Neural-network predictions for materials that may not exist (not first-principles results):

## Ag3Au2Zn2P4 (P-3m1)
ML-r2SCAN meta-GGA results
permittivity at 633 nm (ε2): 11.9

## Mg3Ni4Al2 (C2/m)
ML-r2SCAN meta-GGA results
permittivity at 633 nm (ε2): 13.4

## Ca8Zn12Si2Bi3 (I4/mcm)
ML-r2SCAN meta-GGA results
permittivity at 633 nm (ε2): 24.4

## Sr2AgO2 (I4/mmm)
ML-r2SCAN meta-GGA results
permittivity at 633 nm (ε2): 2.0